1. monoclinic Ba2Mg(LaO3)2 in C2/m, #12: ML-DFT (r2SCAN) arithmetic mean of the phonon frequencies 238 cm⁻¹